{"formula": "single-layer InSe contacted by Td-MoTe2", "xc": "ML-r2SCAN+rVV10", "unrelaxed work of separation W_sep [J/m2]": 0.23}
{"formula": "a-TaTiHfOx (Ta:Ti:Hf = 91:5:4)", "xc": "ML-r²SCAN", "remark": "a learned potential made the glass", "εs": 19.5}
{"formula": "MoAl2Ba3O8", "sg": "P-3m1, No. 164", "xc": "ML-r2SCAN+U", "mh [m0]": 5.1}
{"formula": "Ti4Y7LaSe8N8", "sg": "I41/acd, No. 142", "xc": "ML-r²SCAN", "E_f [eV atom⁻¹]": -1.95}
{"formula": "C15H18N2O", "sg": "P1, No. 1", "case": "V_C migration, ion charge: 2, path: the easiest", "xc": "ML-HSE06 on a learned potential's paths", "Em [eV]": 0.98}
{"formula": "Ba2NpO10Sb2", "sg": "C2/m, No. 12", "xc": "ML-r²SCAN", "mh [m0]": 29.1}
{"formula": "Al3CuY3Si2(20-21) slab", "sg": "P-62m, No. 189", "xc": "ML-r²SCAN", "surface energy per unit area [J/m2]": 1.29}
{"formula": "Ga2CoSb3", "sg": "Cmmm", "xc": "ML-GGA-PBEsol", "electrical resistivity at 300 K [μΩ cm]": 30.4}
{"formula": "a-Y0.66Hf0.25W0.09Ox", "xc": "ML-r²SCAN", "remark": "a learned potential made the glass", "εs": 19.0}
{"formula": "amorphous Ag48P45Zr7 oxide", "xc": "ML-r2SCAN+rVV10", "remark": "a learned potential made the glass", "per-atom formation energy [eV atom⁻¹]": -1.98}
{"formula": "Ir2GeO4F2", "sg": "Pnma, No. 62", "xc": "ML-r²SCAN", "ε(0)": 7.5}
{"formula": "PdRhHfSb", "sg": "F-43m, No. 216", "xc": "ML-r²SCAN", "plasma frequency [eV]": 3.32}
{"formula": "Al2Sc3SrNO7", "sg": "Pca21, No. 29", "xc": "ML-r2SCANh", "ε(0)": 16.3}
{"formula": "TiAl3(001) (I4/mmm) on top of CaZrO3(010) (Pnma)", "xc": "ML-r2SCAN+rVV10 with HSE06 band edges", "remark": "this method failed a lab check", "electron Schottky barrier [eV]": 1.44}
{"formula": "β-Al0.5Ga1.5O3/β-Al0.75In0.25GaO3 on β-AlGaO3(−201)", "xc": "an ML model of a dielectric-dependent hybrid + spin-orbit coupling", "remark": "this method failed a lab check", "VBM of β-Al0.5Ga1.5O3 relative to β-Al0.75In0.25GaO3 [eV]": -0.15}
{"formula": "Ni3S(0 0 1) slab", "sg": "I4/mmm, No. 139", "xc": "ML-RPBE", "E_ads(N) from RPBE [eV]": 1.29}
{"formula": "Y3NdN4", "sg": "Pm-3m, No. 221", "case": "neutral N vacancy (VN), N-rich", "xc": "ML-r²SCAN", "energy of formation [eV]": 2.67}
{"formula": "TlSiSnPS8", "sg": "C2/m", "case": "(31-2) surface", "xc": "ML-r2SCAN+rVV10", "IP [eV]": 6.08}
{"formula": "Cu2HgSiS4(010) (Pmn21)/Ge2Bi2Te5(0001) (P-3m1) stack", "xc": "ML-r2SCAN+rVV10", "remark": "this method failed a lab check", "W_sep [J/m2]": 0.30}
{"formula": "PuSc2Sr3O9", "sg": "P-3m1, No. 164", "xc": "ML-r2SCAN+U", "estimated energy band gap [eV]": 1.13}
{"formula": "junction between CdS1−xSex (x = 0.625) and AlxGa1−xAs (x = 0.625) (substrate: GaAs(001))", "xc": "ML-HSE06 + spin-orbit coupling", "remark": "this method failed a lab check", "CBM of Al0.625Ga0.375As relative to CdS0.375Se0.625 [eV]": 1.08}
{"formula": "HgAl4Sb4Te", "sg": "R3m", "case": "Hg vacancy", "xc": "ML-DD-RSH-CAM", "remark": "further charges may be stable", "(0/-1) acceptor level above the valence band [eV]": 0.14}
{"formula": "a-Ge–Sb–Te–Se (17 at.% Ge, 38 at.% Sb, 4 at.% Te and 41 at.% Se)", "xc": "ML-r2SCAN+rVV10", "remark": "a learned potential made the glass", "Young's modulus (Y) [GPa]": 24.2}
{"formula": "crystalline MoV–amorphous HfO2 interface, with 7 interfacial O atoms per nm²", "xc": "ML-r²SCAN", "remark": "a learned potential made the glass; this method failed a lab check", "EWF [eV]": 4.35}